Estimated by a model fitted to DFT

According to ML-estimated r2SCAN+rVV10, NbFeSb (110) [F4̄3m] on a KBiS₂ (101̄4) [R3̄m] substrate has a work of separation of 1.3 J m⁻².
At the ML-estimated r2SCAN+rVV10 level, Ta₂N (0001) [P3̄1m] on a Ti₂O₃ (0001) [R3̄c] substrate shows a work of separation of 3.37 J m⁻².
According to ML-estimated r2SCAN+rVV10, BaMg₂Bi₂ (101̄1) [P3̄m1] on a Ca₃PN (100) [Pm3̄m] substrate has a work of separation of 1.06 J m⁻².
According to ML-estimated r2SCAN+rVV10, RuB₂ (110) [Pmmn] on a CsPbCl₃ (110) [Pm3̄m] substrate (remark: this method failed a lab check: work of separation) has a work of separation of 0.68 J m⁻².
According to ML-estimated r2SCAN+rVV10, CuI (110) [F4̄3m] on a SnSe (100) [Pnma] substrate has a work of separation of 0.22 J m⁻².
According to ML-estimated r2SCAN+rVV10, C2/m TiO(20-1) on Ccce AuSn4(010) has a work of separation of 1.61 J m⁻².
At the ML-estimated r2SCAN+rVV10 level, Pd₄Se (110) [P4̄2₁c] on a BaO (100) [Fm3̄m] substrate (remark: this method failed a lab check: work of separation) shows a work of separation of 1.31 J m⁻².
According to ML-estimated r2SCAN+rVV10, PbTe (100) [Fm3̄m] on a MgS (100) [Fm3̄m] substrate has a work of separation of 0.35 J m⁻².
At the ML-estimated r2SCAN+rVV10 level, P6/mmm HfB2(11-20) on P63/mmc NiSb(0001) shows a work of separation of 3.96 J m⁻².
According to ML-estimated r2SCAN+rVV10, Fm-3m ScSb(100) on F-43m AlAs(110) (remark: this method failed a lab check: work of separation) has a work of separation of 0.57 J m⁻².
According to ML-estimated r2SCAN+rVV10, PdGa (111) [P2₁3] on a HfTe₅ (010) [Cmcm] substrate has a work of separation of 1.05 J m⁻².
At the ML-estimated r2SCAN+rVV10 level, Mo₃Al₂C (100) [P4₁32] on a BaHI (001) [P4/nmm] substrate (remark: this method failed a lab check: work of separation) shows a work of separation of 0.65 J m⁻².
According to ML-estimated r2SCAN+rVV10, Pd (001)/α-MoB-structured WB (112) (remark: this method has passed no lab check, and failed one on pairs that react) has a work of separation of 4.17 J m⁻².
At the ML-estimated r2SCAN+rVV10 level, F-43m BP(100) on Cmce KO(010) shows a work of separation of 0.75 J m⁻².
According to ML-estimated r2SCAN+rVV10, GeTe (111) [Fm3̄m] on a V₂MoO₈ (010) [Cmm2] substrate has a work of separation of 1.3 J m⁻².
At the ML-estimated r2SCAN+rVV10 level, Pb (111) [Fm3̄m] on a Pd (110) [Fm3̄m] substrate shows a work of separation of 3.19 J m⁻².